Properties predicted by machine learning for materials that may not exist.

ZnSnAsP [I2₁2₁2₁], sulfur-on-arsenic substitution, under the most favorable growth conditions for the defect / ML-r2SCAN with HSE06 band edges (remark: further charges may be stable) / formation energy (EF = Eg/2): 0.80 eV
Y₃AlO₆ (yttrium aluminum oxide) [Cmc2₁], magnesium-on-aluminum substitution, under the most favorable growth conditions for the defect / ML-r2SCAN with HSE06 band edges (remark: further charges may be stable) / formation energy (EF = Eg/2): -0.31 eV
GeSi₇ [P4̄3m], interstitial hydrogen / an ML model of the study of a defect (r2SCAN, against HSE06's band edges) (remark: further charges may be stable) / defect formation energy at mid-gap under the most favorable growth conditions: 2.05 eV
AgZn₃GaS₅ (silver zinc gallium sulfide) [P1], chlorine-on-sulfur substitution, under the most favorable growth conditions for the defect / ML-r2SCAN with HSE06 band edges (remark: further charges may be stable) / formation energy (EF = Eg/2): 0.70 eV
TiO₂ (titanium oxide) [I4₁/amd], interstitial silver / an ML model of the study of a defect (r2SCAN, against HSE06's band edges) (remark: further charges may be stable) / defect formation energy at mid-gap under the most favorable growth conditions: 2.05 eV
GaAl₄N₅ (gallium aluminum nitride) [Cc], iron-on-aluminum substitution, under the most favorable growth conditions for the defect / ML-r2SCAN with HSE06 band edges (remark: further charges may be stable) / formation energy (EF = Eg/2): 1.52 eV
kesterite-type Cu₂ZnGeSe₄, antisite copper on the zinc sublattice, under the most favorable growth conditions for the defect / ML-r2SCAN with HSE06 band edges (remark: further charges may be stable) / formation energy (EF = Eg/2): 0.08 eV
KAgSeF₆ [P312], antisite silver on the fluorine sublattice, under the most favorable growth conditions for the defect / ML-r2SCAN with HSE06 band edges (remark: further charges may be stable) / formation energy (EF = Eg/2): 1.92 eV
BaAl₄O₇ (barium aluminum oxide) [Pmn2₁], magnesium-on-aluminum substitution, under the most favorable growth conditions for the defect / ML-r2SCAN with HSE06 band edges (remark: further charges may be stable) / formation energy (EF = Eg/2): 0.77 eV
Bi₃Ga₅O₁₂ (bismuth gallium oxide) [Ia3̄d], oxygen self-interstitial, under the most favorable growth conditions for the defect / ML-r2SCAN with HSE06 band edges (remark: further charges may be stable) / formation energy (EF = Eg/2): 1.38 eV
Tl2MnZr2Se6 [R3], Se on Tl's site, in the growth that favours it most / ML-r2SCAN with HSE06 band edges (remark: further charges may be stable) / formation energy (EF = Eg/2): 0.85 eV
Y₃ScO₆ (yttrium scandium oxide) [Ia3̄], chlorine-on-oxygen substitution, under the most favorable growth conditions for the defect / ML-r2SCAN with HSE06 band edges (remark: further charges may be stable) / formation energy (EF = Eg/2): 0.00 eV
MgZnSeS [R3m], antimony-on-selenium substitution, under the most favorable growth conditions for the defect / ML-r2SCAN with HSE06 band edges (remark: further charges may be stable) / formation energy (EF = Eg/2): 1.45 eV
Ca₂Ga₂BiSbO₈ [P2₁/c], interstitial hydrogen / an ML model of the study of a defect (r2SCAN, against HSE06's band edges) (remark: further charges may be stable) / defect formation energy at mid-gap under the most favorable growth conditions: 0.81 eV
Sr₂CaMoO₆ (strontium calcium molybdenum oxide) [P2₁/c], lithium-on-strontium substitution, under the most favorable growth conditions for the defect / ML-r2SCAN with HSE06 band edges (remark: further charges may be stable) / formation energy (EF = Eg/2): 1.46 eV
YMgAlSe4 [Imma], Li on Mg's site, in the growth that favours it most / ML-r2SCAN+rVV10 with HSE06 band edges (remark: further charges may be stable) / formation energy (EF = Eg/2): 0.74 eV
CuHgBe₂GaTe₅ [C2], interstitial hydrogen / an ML model of the study of a defect (r2SCAN+rVV10, against HSE06's band edges) (remark: further charges may be stable) / defect formation energy at mid-gap under the most favorable growth conditions: 1.67 eV
Bi₄(Te₂As₆)₃ [P1̄], chlorine-on-arsenic substitution, under the most favorable growth conditions for the defect / ML-r2SCAN+rVV10 with HSE06 band edges (remark: further charges may be stable) / formation energy (EF = Eg/2): 1.14 eV
CsTbHgS₃ (cesium terbium mercury sulfide) [Cmcm], antisite terbium on the cesium sublattice, under the most favorable growth conditions for the defect / ML-r2SCAN+rVV10 with HSE06 band edges (remark: further charges may be stable) / formation energy (EF = Eg/2): 2.39 eV
Sb₈Se₉S₃ [P1̄], interstitial tellurium / an ML model of the study of a defect (r2SCAN+rVV10, against HSE06's band edges) (remark: further charges may be stable) / defect formation energy at mid-gap under the most favorable growth conditions: 1.34 eV
Pb2ZrTiO6 [Cc], Ti on Pb's site, in the growth that favours it most / ML-r2SCAN with HSE06 band edges (remark: further charges may be stable) / formation energy (EF = Eg/2): 0.88 eV
GeSb2S4 [R-3m], Ge on Sb's site, in the growth that favours it most / ML-r2SCAN+rVV10 with HSE06 band edges (remark: further charges may be stable) / formation energy (EF = Eg/2): -0.18 eV
BeS (beryllium sulfide) [F4̄3m], magnesium-on-beryllium substitution, under the most favorable growth conditions for the defect / ML-r2SCAN with HSE06 band edges (remark: further charges may be stable) / formation energy (EF = Eg/2): 0.95 eV
Al2TeC [I-42d], C on Al's site, in the growth that favours it most / ML-r2SCAN+rVV10 with HSE06 band edges (remark: further charges may be stable) / formation energy (EF = Eg/2): 4.20 eV